Predictions of a model fitted to DFT for possibly hypothetical materials (not first-principles results)

Calculations on Ba2H3Br (P-3m1) with ML-r2SCAN yield a vibrational free energy at 600 K of -77 meV/atom.
With ML-r2SCAN, we obtain for IrPdSrO6 (P312) a vibrational free energy at 600 K of -50 meV/atom.
Calculations on InSr2F7 (P21/c) with ML-r2SCAN yield a vibrational free energy at 600 K of -104 meV/atom.
With ML-r2SCAN+rVV10, we obtain for AuRb4OBr (I4mm) a vibrational free energy at 600 K of -276 meV/atom.